Machine-learning estimates, not calculations

Task: estimate the surrogate r2SCAN+rVV10 result for TiC(100) (Fm$\bar{3}$m)/AlO$_2$H(100) (Pnma) (remark: this method failed a lab check: work of separation).
Answer: ideal work of separation (W$_{sep}$) 0.44 J/m2